* SrLaMg₂ (space group P4/mmm): ML-DFT-r2SCAN wavelength of the dip in R(λ) 504 nm
* As8Pd (space group I4/mmm): ML-DFT-r2SCAN wavelength of the dip in R(λ) 527 nm
* Ba₃PtAl₃Be₂ (space group P3̄m1): ML-DFT-r2SCAN wavelength of the dip in R(λ) 469 nm
* CoPt₂Be (space group P4/mmm): ML-DFT-r2SCAN wavelength of the dip in R(λ) 570 nm
* Sc₂MgSb (space group Amm2): ML-DFT-r2SCAN wavelength of the dip in R(λ) 555 nm
* K2SrIn3B4SbN4 (space group P3m1): ML-DFT-r2SCAN wavelength of the dip in R(λ) 505 nm
* Ba₃Mg₄Zn₇ (space group I4/mmm): ML-DFT-r2SCAN wavelength of the dip in R(λ) 496 nm
* La₉Mg₂In (space group P4/mmm): ML-DFT-r2SCAN wavelength of the dip in R(λ) 530 nm
* Ba₂NiSnAs₂Rh₂Au₂ (space group C2/c): ML-DFT-r2SCAN wavelength of the dip in R(λ) 477 nm
* ScZr₂Sn (space group Cmcm): ML-DFT-r2SCAN wavelength of the dip in R(λ) 475 nm
* Ti4Ru3Zn (space group C2/c): ML-DFT-r2SCAN wavelength of the dip in R(λ) 472 nm
* SbZn (space group Pm3̄m): ML-DFT-r2SCAN wavelength of the dip in R(λ) 512 nm
* BaHf8Cr2N9 (space group P4mm): ML-DFT-r2SCAN wavelength of the dip in R(λ) 472 nm
* SrLa₂BiN (space group P3̄m1): ML-r²SCAN+rVV10 wavelength of the dip in R(λ) 618 nm
* Co₅Ni₃Pd₂Au₁₀ (space group Pmmm): ML-DFT-r2SCAN wavelength of the dip in R(λ) 493 nm
* Ti₃Nb₂GaMo₂N₇ (space group Cmcm): ML-DFT-r2SCAN wavelength of the dip in R(λ) 455 nm
* Li₄Ru₃Ge₄ (space group Immm): ML-DFT-r2SCAN wavelength of the dip in R(λ) 471 nm
* Y₅Hf₃N₈ (space group R3̄m): ML-DFT-r2SCAN wavelength of the dip in R(λ) 521 nm
* HfTi₂Cr (space group Immm): ML-DFT-r2SCAN wavelength of the dip in R(λ) 497 nm
* Mo₃RhB₃ (space group F4̄3m): ML-DFT-r2SCAN wavelength of the dip in R(λ) 457 nm
* GaMnCr6 (space group P4/mmm): ML-DFT-r2SCAN wavelength of the dip in R(λ) 528 nm
* SrCaGaGeN (space group P21/m): ML-DFT-r2SCAN wavelength of the dip in R(λ) 522 nm
* Zr₆C₅O (space group C2/m): ML-DFT-r2SCAN wavelength of the dip in R(λ) 651 nm
* Sc₈InSe₄ (space group I4/m): ML-DFT-r2SCAN wavelength of the dip in R(λ) 476 nm